MgGa2TiAs4 (#121), V(As)^×, As-rich | ML-r2SCAN meta-GGA | defect formation energy: 3.16 eV
amorphous Hf54La42P4 oxide | ML-r2SCAN+rVV10 (remark: a learned potential made the glass) | Young's modulus: 105 GPa